Rh1.08B0.03Ge0.97 sample notes — ML-estimated Debye temperature should be 380 K.

MgCu0.4Ni1.6 sample notes — ML-estimated elastic stiffness c_44 should be 50 gigapascals.

I4/mmm Ba2ZnBr2O2 sample notes — ML-estimated lattice constant c should be 18.25 Å.

Ag0.65Bi0.45I1.95Br0.05 sample notes — ML-estimated bandgap should be 1.35 eV.

Si0.4Sn0.6 sample notes — ML-estimated bandgap should be 0.46 eV.

Ni3.04Al0.88Ta0.076Ir0.004 (Pm-3m) sample notes — ML-estimated elastic constant C12 should be 150 GPa.

TaCuSe2 sample notes — ML-estimated lattice contribution to the thermal conductivity should be 2.0 W/(m K).

PrCr2CoGe3 sample notes — ML-estimated Debye temperature should be 350 K.

Ga5C2 sample notes — ML-estimated P-wave velocity should be 5.6 km/s.

Zr0.99Hf0.01Co sample notes — ML-estimated compression modulus should be 144 gigapascals.

Ni2Ge (space group Fm-3m) sample notes — ML-estimated formation enthalpy should be -0.29 eV/atom.

TaSeTe sample notes — ML-estimated Debye temperature should be 170 K.